A fitted model's guesses for known or invented materials.

Crystal, Space group, Case, Method, Remark, Result
amorphous Co58Ni21Y21, -, -, ML-r2SCAN, a learned potential made the glass, density 7.4 g/cc
Mg2RuSn, F-43m, -, ML-r2SCAN, -, estimated band gap 0.0 eV
cubic SrPt4Ag, F-43m, -, ML-r2SCAN, -, plasma frequency 4.8 eV
Rh, I4/mmm, dilute Bi solute, ML-r2SCAN, -, ΔH_sol (elemental solute reference) 1.1 eV